Machine-learning estimates, not calculations

When NdOBr(001) covered by PtGe2(110) is calculated with ML-predicted r2SCAN+rVV10 (remark: this method failed a lab check: work of separation), the work of separation is 0.3 J/m2.

When Pm-3m ZrRu(110) on R-3c AlF3(0001) is calculated with ML-predicted r2SCAN+rVV10 (remark: this method failed a lab check: work of separation), the work of separation is 1.8 J/m2.

When YVO4(100) covered by Tl(10-11) is calculated with ML-predicted r2SCAN+rVV10 (remark: this method failed a lab check: work of separation), the work of separation is 0.5 J/m2.

When K2HgO2(110) covered by ZnPtF6(01-12) is calculated with ML-predicted r2SCAN+rVV10, the work of separation is 0.6 J/m2.

We ran ML-predicted r2SCAN+rVV10 on ZrB12(111) covered by WSi2(110) and found that its work of separation is 4.1 J/m2.

We ran ML-predicted r2SCAN+rVV10 on Fm-3m ThN(100) on R-3 ZnPtF6(01-12) (remark: this method failed a lab check: work of separation) and found that its work of separation is 5.5 J/m2.

We ran ML-predicted r2SCAN+rVV10 on YGa2(10-11) covered by VH2(111) and found that its work of separation is 1.9 J/m2.

When CaF2(110) covered by Co2B(101) is calculated with ML-predicted r2SCAN+rVV10 (remark: this method failed a lab check: work of separation), the work of separation is 1.1 J/m2.

When SiO2(100) [I-42d] covered by YCu5(10-10) is calculated with ML-predicted r2SCAN+rVV10 (remark: this method failed a lab check: work of separation), the work of separation is 2.9 J/m2.

We ran ML-predicted r2SCAN+rVV10 on IrO2(101) covered by YB12(111) and found that its work of separation is 4.1 J/m2.

When R-3m Ba2NF(01-12) on Cccm SrGa2Te4(010) is calculated with ML-predicted r2SCAN+rVV10, the work of separation is 1 J/m2.

When CoGa3(100) covered by PdCu3(110) is calculated with ML-predicted r2SCAN+rVV10, the work of separation is 3.3 J/m2.

We ran ML-predicted r2SCAN+rVV10 on Pb2OClF(010) covered by FeCo(110) (remark: this method failed a lab check: work of separation) and found that its work of separation is 0.7 J/m2.

When ZnTe(110) covered by SrN2O6(110) is calculated with ML-predicted r2SCAN+rVV10, the work of separation is 0.3 J/m2.

When ZrPtGe(101) covered by Mo(100) is calculated with ML-predicted r2SCAN+rVV10, the work of separation is 4.2 J/m2.

We ran ML-predicted r2SCAN+rVV10 on HfS3(001) covered by InAs(110) and found that its work of separation is 0.3 J/m2.

We ran ML-predicted r2SCAN+rVV10 on BaSi2O5(100) covered by RbLaSe2(0001) and found that its work of separation is 0.9 J/m2.

When TlInSe2(100) covered by Ga2Te5(100) is calculated with ML-predicted r2SCAN+rVV10, the work of separation is 0.5 J/m2.

We ran ML-predicted r2SCAN+rVV10 on P4/mmm Sr2Nb5O9(001) on P6/mmm ThNi2(10-11) and found that its work of separation is 1.7 J/m2.

We ran ML-predicted r2SCAN+rVV10 on Cd(10-11) covered by HfIr3(110) and found that its work of separation is 3.5 J/m2.

When MgO(100) covered by TiB2(0001) is calculated with ML-predicted r2SCAN+rVV10 (remark: this method failed a lab check: work of separation), the work of separation is 1.1 J/m2.

We ran ML-predicted r2SCAN+rVV10 on WN(10-10) covered by NiAl(110) and found that its work of separation is 1.8 J/m2.

When R-3c Ni3C(11-23) on Pnnm NiSb2(110) is calculated with ML-predicted r2SCAN+rVV10, the work of separation is 2.9 J/m2.

We ran ML-predicted r2SCAN+rVV10 on Os(0001) bonded to Mg-terminated KMgF3(001) (remark: this method failed a lab check: a work of adhesion's change between two substrates) and found that its work of separation is 0.6 J/m2.

We ran ML-predicted r2SCAN+rVV10 on HfGeO4(001) covered by LaSe(100) (remark: this method failed a lab check: work of separation) and found that its work of separation is 1.9 J/m2.

When Pnma Nb2C(100) on P42/nmc HfO2(001) is calculated with ML-predicted r2SCAN+rVV10 (remark: this method failed a lab check: work of separation), the work of separation is 2.2 J/m2.

When Ti(0001) on Si-ended Ti3SiC2(0001) (312 MAX structure) is calculated with ML-predicted r2SCAN+rVV10 (remark: this method has passed no lab check, and failed one on pairs that react), the work of separation is 4.7 J/m2.

When MgB2(10-11) covered by Sn(100) is calculated with ML-predicted r2SCAN+rVV10, the work of separation is 1.4 J/m2.

We ran ML-predicted r2SCAN+rVV10 on AlTi4N3(0001) covered by PrB6(111) and found that its work of separation is 4 J/m2.

When SnSe2(0001) covered by Mo2N(101) is calculated with ML-predicted r2SCAN+rVV10 (remark: this method failed a lab check: work of separation), the work of separation is 3.1 J/m2.

When Nd2O2S(0001) covered by In(101) is calculated with ML-predicted r2SCAN+rVV10 (remark: this method failed a lab check: work of separation), the work of separation is 0.6 J/m2.

We ran ML-predicted r2SCAN+rVV10 on SiO2(101) [I-42d] covered by PtCoO2(11-20) (remark: this method failed a lab check: work of separation) and found that its work of separation is 2.1 J/m2.